Rough figures, taken from calculations and perturbed at random

approximate HSE06 predicts that a nearest-neighbor pair of titanium on the hafnium site and a C_O substitution in monoclinic HfO2 (remark: some electrons of C_O–Ti_Hf(-3) may be the host's own) has a E(-2/-3) − E_VBM of 4.59 eV.
approximate HSE06 predicts that Mg on the Ga sublattice with P at a site normally held by N as its nearest neighbour in wurtzite GaN (remark: Mg_Ga–P_N can rearrange into a lower defect) has an energy lowering upon pairing, Mg_Ga(-1) + P_N(0) → Mg_Ga–P_N(-1) of -0.34 eV.